These calculated values have been blurred a little, so none is exact

approximate HSE06 gives an extra, interstitial H atom paired with an extra, interstitial N atom in c-Si a binding energy (positive if they attract) (between neutral defects) of 3.43 eV.